# Predictions of a model fitted to DFT for possibly hypothetical materials (not first-principles results)

Within ML-r2SCAN with HSE06 band edges, the ZnO(0001̄)–YNi₃ interface (remark: this method failed a lab check) is found to have a φ_Bn of -0.11 eV. Within ML-r2SCAN, PuH₂ (I4/mmm, no. 139) is found to have a resistivity ρ at 300 K of 40.8 micro-ohm cm. Within ML-PBEsol, LiCu₂Ge (Fm3̄m, no. 225) is found to have a bulk modulus B of 104 GPa. a Cs₂SiSe₂O(001) slab (C2/m, no. 12) was studied in ML-r2SCAN+rVV10, where its surface formation energy equals 0.20 J m⁻². A hydrogen interstitial (Hᵢ) in ScPO₄ (I4₁/amd, no. 141) was studied in an ML model of the study of a defect (r2SCAN, against HSE06's band edges) (remark: further charges may be stable), where its defect formation energy at mid-gap under the most favorable growth conditions equals 1.67 eV. Within ML-r2SCAN, a LuMgCu(0001) slab (P6̄2m, no. 189) is found to have a surface formation energy of 1.23 J m⁻². a Gd₂MgHfO₆(001) slab (P2₁/c, no. 14) was studied in ML-r2SCAN+U+rVV10, where its VBM depth below vacuum equals 5.65 eV. Within ML-r2SCAN+rVV10, amorphous Hf37Zr33Se30 oxide (remark: a learned potential made the glass) is found to have a volumetric mass density of 6.40 g/cm^3.